A fitted model's guesses for materials that may not exist (not first-principles results)

Calculations on Mo(110) on PbWO4(101) (scheelite structure) with ML-r2SCAN+rVV10 (remark: this method failed a lab check) yield a work of separation of 1.1 J/m².
With ML-r2SCAN+rVV10, we obtain for PbGe2F6 (C2/m) an electron effective mass of 0.9 m_e.